A fitted model's guesses for real and hypothetical materials (not calculations)

Crystal, Symmetry, Functional, Result
Ti6SnIr, Amm2, ML-r²SCAN, plasma frequency 2.0 eV
aluminum rhodium oxide (Al2Rh3O8), C2/m, ML-r²SCAN, plasma frequency 0.9 eV
Sc21Mn2Al intermetallic, R-3, "an ML model of the bands' velocities (r2SCAN, with PBEsol's spin-orbit correction)", intraband plasma energy at the r2SCAN level 1.3 eV
zinc palladium fluoride (ZnPd4F2), I4/mmm, ML-r²SCAN, plasma frequency 3.1 eV
SrCa14Mg4Ag4Hg2, I4/mmm, ML-r²SCAN, plasma frequency 3.0 eV
Zn5Cu15Ag3Ir3Pd2, P6_3/mmc, ML-r²SCAN, plasma frequency 4.2 eV
Li3In8Ge4Rh3, Pmm2, ML-r2SCAN+rVV10, plasma frequency 3.8 eV
Hf2Mn4Zn3, C2/m, ML-r²SCAN, plasma frequency 2.2 eV
Y2SnPd15Ru intermetallic, Pbca, ML-r²SCAN, plasma frequency 2.9 eV
W2Fe5Pt5 intermetallic, C2/m, ML-r²SCAN, plasma frequency 3.1 eV
ThPt intermetallic, I4_1/amd, ML-r²SCAN, plasma frequency 4.8 eV
La4SiAsSe2, P2/m, ML-r2SCAN+rVV10, plasma frequency 3.3 eV
AgRh(PO4)2, P-1, ML-r²SCAN, plasma frequency 0.7 eV
ReOs3 intermetallic, Im-3m, ML-r²SCAN, plasma frequency 8.1 eV
NiAu15, P4/nmm, ML-r²SCAN, plasma frequency 6.5 eV
La3Mg2PtZn3 intermetallic, P-62m, ML-r²SCAN, plasma frequency 3.1 eV
Sr2CaYPd8, P4/mnc, ML-r²SCAN, plasma frequency 3.6 eV
Ni4Al3Si4, R-3m, ML-r²SCAN, plasma frequency 5.5 eV
SrCoZn3, I4mm, ML-r²SCAN, plasma frequency 3.4 eV
copper zinc germanide (Cu8ZnGe2), Immm, ML-r²SCAN, plasma frequency 6.4 eV
Ca2Ti5Cd2Au5 intermetallic, I-4m2, ML-r²SCAN, plasma frequency 1.9 eV
LiPdAl2 intermetallic, Fm-3m, ML-r²SCAN, plasma frequency 7.3 eV
TiNi2Ru, P4/mmm, ML-r²SCAN, plasma frequency 4.7 eV
Zr6VRh5 intermetallic, Immm, ML-r²SCAN, plasma frequency 3.2 eV
silver lanthanum mercury germanide (Ag4LaHgGe2), P-6m2, ML-r²SCAN, plasma frequency 4.0 eV
ordered AuTe0.5Se0.5, Cm, ML-r2SCAN+rVV10, plasma frequency 1.7 eV
lanthanum indium germanide (LaInGe), I-4m2, ML-r²SCAN, plasma frequency 1.9 eV
Sc2TiPt9 intermetallic, P4/mmm, ML-r²SCAN, plasma frequency 3.9 eV
Mg2Pd3Si, P63/mmc, ML-r²SCAN, intraband plasma energy at the r2SCAN level 4.3 eV
Nb3Sb4Pt3Se3, C2, "ML-r2SCAN, from the Fermi surface", mean plasma energy ħω_p 1.8 eV
Zr3Co2RhAu3 intermetallic, P-62m, ML-r²SCAN, plasma frequency 2.5 eV
LuZn3, P3112, ML-r²SCAN, plasma frequency 3.9 eV